Machine-learning estimates, not calculations

orthorhombic copper zinc silicon sulfide (010)/tetragonal Cs<sub>2</sub>HgO<sub>2</sub>(110); ML-r2SCAN+rVV10; ideal work of separation: 0.36 J m-2
Fm-3m Ag(110) on I4/mmm Sr4P2O(001); ML-r2SCAN+rVV10 (remark: this method failed a lab check: work of separation); ideal work of separation: 1.14 J m-2
hexagonal ruthenium(10-10)/tetragonal Pd<sub>4</sub>Se(001); ML-r2SCAN+rVV10; ideal work of separation: 4.12 J m-2
cubic rubidium fluoride (100)/trigonal SrZn<sub>2</sub>P<sub>2</sub>(10-11); ML-r2SCAN+rVV10; ideal work of separation: 0.55 J m-2
orthorhombic AlGaN<sub>2</sub>(100) [wurtzite (11-20)]/cubic lithium bromide (110); ML-r2SCAN+rVV10; ideal work of separation: 0.9 J m-2
AgMg(110) on CeO2(110) (fluorite structure); ML-r2SCAN+rVV10 (remark: this method failed a lab check: a work of adhesion's change between two substrates); ideal work of separation: 1.58 J m-2
scandium nitride (001)–aluminum(001) interface; ML-r2SCAN+rVV10 (remark: this method failed its lab check); ideal work of separation: 1.1 J m-2
MgCu2-type ZrW<sub>2</sub>(110)/hexagonal aluminum nitride (11-20); ML-r2SCAN+rVV10 (remark: this method failed a lab check: work of separation); ideal work of separation: 2.83 J m-2
I-4 ZnAl2Te4(100) on I-4m2 KGa3(112); ML-r2SCAN+rVV10; ideal work of separation: 0.82 J m-2
MgCu2-type YNi<sub>2</sub>(111)/hexagonal sodium arsenide (10-10); ML-r2SCAN+rVV10 (remark: this method failed a lab check: work of separation); ideal work of separation: 1.5 J m-2
hexagonal yttrium diboride (10-11)/cubic LaRu<sub>2</sub>(111); ML-r2SCAN+rVV10; ideal work of separation: 2.9 J m-2
B1 terbium monotelluride (100)/cubic antiperovskite Sr<sub>3</sub>BiN(110); ML-r2SCAN+rVV10 (remark: this method failed a lab check: work of separation); ideal work of separation: 0.57 J m-2
cubic LaZn(111)/orthorhombic perovskite neodymium gallate (110); ML-r2SCAN+rVV10 (remark: this method failed a lab check: work of separation); ideal work of separation: 2.17 J m-2
trigonal nickel ditelluride (0001)/trigonal Ho<sub>2</sub>O<sub>2</sub>Se(01-11); ML-r2SCAN+rVV10 (remark: this method failed a lab check: work of separation); ideal work of separation: 0.4 J m-2
D8m pentatungsten trisilicide (110)/cubic Mo<sub>3</sub>Ge(110); ML-r2SCAN+rVV10; ideal work of separation: 5.38 J m-2
pyrite-type palladium diantimonide (100)/cubic zinc sulfide (110); ML-r2SCAN+rVV10 (remark: this method failed a lab check: work of separation); ideal work of separation: 0.46 J m-2